{"formula": "Ba4LuAl2Sb2Pd6", "sg": "I4mm", "xc": "ML-DFT-r2SCAN", "plasma energy [eV]": 2.93}
{"formula": "CaMo6S6", "sg": "P-6", "xc": "ML-DFT-HSE06", "estimated E_gap [eV]": 0.00}
{"formula": "KSb4O8", "sg": "C2/m", "case": "(010) surface", "xc": "ML-DFT-r2SCAN", "γ_surf [J m-2]": 0.25}
{"formula": "V3Te5", "sg": "P1", "xc": "ML-r2SCAN+U", "remark": "without LO-TO splitting", "ω_max(Γ) [cm⁻¹]": 265}
{"formula": "C12Li16ClBr5O2S", "sg": "P-1", "xc": "ML-r2SCAN+rVV10", "formation energy [eV/atom]": -0.96}
{"formula": "Rb3TaP2", "sg": "Ibam", "xc": "ML-r2SCAN+rVV10", "formation energy [eV/atom]": -0.52}
{"formula": "Cu3Fe2Zn", "sg": "P4/mmm", "xc": "ML-DFT-r2SCAN", "formation energy [eV/atom]": 0.05}
{"formula": "interface of CdSe1−xTex (x = 0.4375) with magnesium telluride, (110) orientation, at the in-plane lattice constant of InSb", "xc": "ML-HSE06 + spin-orbit coupling", "remark": "this method failed a lab check", "ΔEc (MgTe relative to CdSe0.5625Te0.4375) [eV]": 1.55}